Neural-network predictions for real and hypothetical materials:

With ML-r2SCAN+rVV10 with HSE06 band edges, we obtain for Pbcn AlTaO4(001) on Pca21 PtGeSe(010) a VBO (AlTaO4 relative to PtGeSe) of -2.96 eV.
Calculations on amorphous Si71Sc29 oxynitride with 40% N with ML-DFT-r2SCAN (remark: a learned potential made the glass) yield a predicted E_g (with band tails) of 3.09 eV.